Surrogate-model predictions

B on Hf's site next to N on O's site in monoclinic HfO2 in P21/c was studied in ML-predicted HSE06, where its Fermi-level-dependent binding energy at the conduction band's bottom equals -0.46 eV.